# Values estimated by a neural network for materials that may not exist (not first-principles results)

Calculations on SrNiIrCu (space group P3m1) with ML-r²SCAN yield a K0 of 93 GPa.
Calculations on a Ge/Al0.6875In0.3125P heterostructure grown on Si(001) with ML-HSE06 + spin-orbit coupling (remark: this method failed a lab check) yield a conduction band offset ΔEc (positive if lower in Ge) of -0.2 eV.
Calculations on the (11-23) surface of Sc2(SO4)3 (space group R-3c) with ML-r²SCAN yield a surface energy σ of 0.7 J/m².
Calculations on the (40-1) ordered Hf0.5Ti0.5I3 surface (space group C2/m) with ML-r²SCAN+U+rVV10 yield a surface energy σ of 0.2 J/m².
With ML-r²SCAN, we obtain for Co71P29 metallic glass (remark: a learned potential made the glass) an E_form of -0.2 eV per atom.
Calculations on Fm-3m Li2Te(110) on P63/mmc MoSe2(0001) with ML-r²SCAN+rVV10 (remark: this method failed a lab check) yield a separation work of 0.2 J/m².
Calculations on P4/nmm BaHCl(001)/Fm-3m NaCl(100) with ML-r²SCAN+rVV10 (remark: this method failed a lab check) yield a separation work of 0.4 J/m².
Calculations on Ba2Bi2Se5 (space group Ima2) with ML-r²SCAN+rVV10 yield a predicted Eg of 0.9 eV.
Calculations on Ca16AgSi7O32 (space group Cm) with ML-r²SCAN yield a heat of formation of -3.1 eV per atom.
Calculations on Y2Ir5GaB2 (space group P4/mbm) with ML-r²SCAN yield a plasma frequency ωp of 2.4 eV.
With ML-r²SCAN and r²SCAN+rVV10, we obtain for RbPbLaBr6 (space group P-31c) an electronic contribution to the dielectric constant of 3.1.
With ML-r²SCAN+rVV10, we obtain for amorphous Si69Al23Y8 oxynitride with 59% N (remark: a learned potential made the glass) a Young's modulus of 178 GPa.
Calculations on InTe2Mo15P4Rh2 (space group Ima2) with ML-r²SCAN+rVV10 yield a predicted Eg of 0.0 eV.
With ML-r²SCAN, we obtain for a dilute solid solution of chromium in germanium (space group Fm-3m) a solution energy E_sol (elemental solute reference) of 0.9 eV.
With ML-r²SCAN, we obtain for a TiSi/O-terminated diamond(110) stack an areal energy density of the interface of -3.3 J/m².
With ML-r²SCAN, we obtain for YCo (space group Cmcm) an electrical resistivity at 300 K of 55 micro-ohm cm.